Surrogate-model predictions

ML-predicted HSE06 gives interstitial H next to interstitial Na in α-quartz SiO2 [P3221] (remark: shallow levels aren't counted) a +2/0 thermodynamic level below the CBM of 4.1 eV.
ML-HSE06 predicts that a nearest-neighbor pair of a Zr_La substitution and Mg at a La site in hexagonal La2O3 [P-3m1] (remark: shallow levels aren't counted) has a (+2/0) level measured from the valence band maximum of 0.74 eV.
ML-estimated r2SCAN gives Cl migration by the vacancy mechanism in AlN [P63mc] (wurtzite, on N's site, paired with a vacancy of N, charge -1) a migration energy of 4.93 eV.
estimated HSE06 predicts that a complex of an interstitial Cr atom and C at a site normally held by Ti at nearest-neighbour separation in anatase TiO2 has a binding energy (positive if they attract) (C_Ti(0) + Cr_i(+2) → C_Ti–Cr_i(+2)) of 1.39 eV.
surrogate HSE06 gives substitutional Sn on the Ga sublattice next to a N_i interstitial in wurtzite GaN a binding energy (attraction positive) for Sn_Ga(+1) + N_i(-1) → Sn_Ga–N_i(0) of 0.68 eV.
ML-estimated HSE06 gives Pd on Si's site next to W on C's site in 4H-SiC (remark: shallow levels aren't counted) a 0/-1 level, VBM-referenced of 2.73 eV.
surrogate HSE06 gives a defect pair of a vanadium interstitial defect and Pt at a substitutional site in diamond cubic silicon [Fd-3m] (remark: shallow levels aren't counted) a transition level below conduction band (+1/0) of 0.52 eV.
ML-HSE06 predicts that the P_O-V_Hf complex in HfZrO4 [Pc] (an ordered alloy) has a binding energy in the neutral charge state of 7.57 eV.
ML-HSE06 gives Be on Ga's site next to interstitial Na in beta-Ga2O3 [C2/m] a binding energy of the pair in charge state 0 of 1.05 eV.
ML-HSE06 predicts that the Cl_i defect paired with Cu substituting for B at nearest-neighbour distance in bulk hexagonal BN has an energy released by the reaction Cu_B(-2) + Cl_i(-1) → Cu_B–Cl_i(-3) of -0.06 eV.
surrogate HSE06 predicts that an oxygen interstitial beside iron replacing an aluminum atom in alpha-Al2O3 [R-3c] has a binding energy (positive if they attract) (Fe_Al(0) + O_i(+1) → Fe_Al–O_i(+1)) of 0.62 eV.
surrogate HSE06 predicts that Y replacing a Hf atom next to an O interstitial in monoclinic HfO2 [P21/c] (remark: shallow levels aren't counted) has a thermodynamic +1/0 level above the valence band of 1.2 eV.
ML-HSE06 predicts that the F_O-Sc_Be pair in wurtzite BeO (remark: shallow levels aren't counted) has a ε(+2/0) above the valence band maximum of 5.89 eV.
ML-r2SCAN gives C_int(-1) in GaAs [F-43m] (zinc-blende) a migration energy of 0.88 eV.
ML-HSE06 predicts that Ga on Mg's site next to In on Mg's site in rock-salt MgO has a binding energy evaluated at the valence band's top of -0.42 eV.
surrogate HSE06 gives the Sn_Ge-V_Si pair in zinc-blende SiGe (an ordered alloy) a fixed-charge binding energy (q = 0) of 0.78 eV.